* orthorhombic C7H7CuINO (P212121, orthorhombic): ML-r2SCAN+rVV10 E_form -0.1 eV/atom